# Output of a DFT surrogate for real and hypothetical materials (not calculations)

Calculations on nickel(II) niobate (NiNb2O6) [Pbcn, No. 60] with ML-r²SCAN yield an orientation-averaged linear expansion coefficient α(300 K) of 6 ×10⁻⁶ K⁻¹.
Calculations on a neutral aluminum vacancy (V_Al) in C2A (Ca2Al2O5) [Pbam, No. 55] (in the aluminum-rich limit) with ML-r²SCAN yield a defect formation energy of 11.0 eV.
With ML-r²SCAN, we obtain for Sc at infinite dilution in manganese metal (Mn) [P4_132, No. 213] an enthalpy of solution from the pure element of 0.1 eV.
With ML-r2SCAN+U, we obtain for the (40-1) surface of BaZr3O4N2 [C2/m] (from the bulk band edges) an ionization potential of 5.0 eV.
With ML-r2SCAN+U, we obtain for RaCo2V2O8 (radium cobalt vanadium oxide) [I4_1/acd, No. 142] (remark: without LO-TO splitting) a maximum zone-center phonon frequency (no LO-TO splitting) of 907 cm-1.
With ML-r2SCAN+U, we obtain for MnGa3WO7 (manganese gallium tungsten oxide) [Cm, No. 8] a shear modulus of 63 GPa.
Calculations on the (101) surface of Sr3TiO5 [I4/mcm] (from the bulk band edges) with ML-HSE06 yield an ionization potential of 5.5 eV.
Calculations on Fr2MoOCl5 [R-3] with ML-r2SCAN+U yield a bulk modulus B of 12 GPa.